Task: estimate the ML-r²SCAN+rVV10 with HSE06 band edges result for NaBiO₃(0001) (R-3) on top of Ca₄As₂O(001) (I4/mmm).
Answer: valence band offset of NaBiO₃ with respect to Ca₄As₂O -3.29 eV

Task: estimate the ML-r2SCAN meta-GGA result for Cu2ZnMnS4 [I-42m] (remark: without LO-TO splitting).
Answer: ω_max(Γ) 344 cm-1

Q: What does ML-r²SCAN+U give for the (10-14) surface plane of TlMoF₆ [R-3, no. 148] (from the bulk band edges)?
A: The IP is 7.39 eV.

Task: estimate the ML model of the study of adsorption in HSE06+D4 (starting from r²SCAN's structures) result for the (11-20) surface plane of HgZnSeS [R3m, no. 160].
Answer: HSE06+D4 adsorption energy of hydrogen 0.72 eV

Task: estimate the ML-r²SCAN+rVV10 result for Cs5AuO2(NiO3) [Pmm2].
Answer: formation energy from the elements -1.26 eV per atom

Task: estimate the ML-r2SCAN meta-GGA result for Ca₃Y₂UN₆ [C2/m, no. 12].
Answer: ion-clamped dielectric constant (r²SCAN) 6.87

Q: What does ML-r²SCAN+rVV10 with HSE06 band edges give for BiScO₃(010) (Cc) on top of B(11-20) (R-3m)?
A: The valence band offset of BiScO₃ with respect to B is -3.33 eV.

Task: estimate the ML-r²SCAN+rVV10 result for a neutral O vacancy in K6TlO8 [Fm-3m] (O-rich).
Answer: formation energy -0.04 eV